Surrogate-model predictions

We ran ML-estimated r2SCAN+rVV10 on AgScO<sub>2</sub>(0001) (R-3m)/HfS<sub>2</sub>(0001) (P-3m1) and found that its work of interfacial separation is 0.97 J m⁻². When TlInSe<sub>2</sub>(211) (I4/mcm)/AgIn<sub>5</sub>Se<sub>8</sub>(001) (P-42m) is calculated with ML-estimated r2SCAN+rVV10, the work of interfacial separation is 0.38 J m⁻².